Read every value below as a machine-learned estimate of what the stated method would give, not as a calculation or measurement. Some random noise has been added.

For a Cr–Te defect pair (Cr(In)–Te(P)) in ZB indium phosphide, we find the estimated HSE06 pairing energy for neutral defects (positive if bound) to be 0.3 eV.
The table lists the estimated HSE06 binding energy (neutral pair from neutral constituents, isolated defects minus complex) for a vacancy of O next to interstitial F in rhombohedral LaAlO3 (R-3c) as 8.32 eV.
At the estimated HSE06 level, the complex binding energy (neutral defects, energy cost of separating the pair) for a defect pair of a Br atom occupying an As lattice site and a S atom occupying an As lattice site in cubic GaAs is about 0.36 eV.
For Cl on O's site next to Sc on Ce's site in ceria (CeO2) (Fm-3m), estimated HSE06 gives the association energy for neutral pair from neutral constituents (positive = bound) as 2.0 eV.
Applied to a tin substitutional on germanium next to a scandium interstitial defect (Sn$_{\mathrm{Ge}}$–Sc$_{\mathrm{i}}$) in α-quartz GeO$_{2}$, estimated HSE06 gives the association energy for neutral defects (positive if bound) as about 1.2 eV.
Question: For a W(i)-Ge(Si) pair in Si2N2O (disilicon dinitride oxide) (Cmc21, no. 36), what is the binding energy (isolated defects minus complex) for neutral defects in estimated HSE06? Answer: 0.2 eV.
Question: For the (Se(O) + Ni(i)) complex in zircon-type ZrSiO4, what is the E_bind (> 0 is attractive) for neutral defects in estimated HSE06? Answer: about 0.6 eV.
The table lists the estimated HSE06 pair binding energy for neutral defects (isolated defects minus complex) for interstitial Nb next to interstitial Zn in rhombohedral LaAlO3 (R-3c) as 1.2 eV.
The Eb (neutral pair from neutral constituents, energy released on pairing) obtained with estimated HSE06 for a nearest-neighbor Ba_Ti–Ptᵢ pair in rutile TiO₂ is about 4.7 eV.
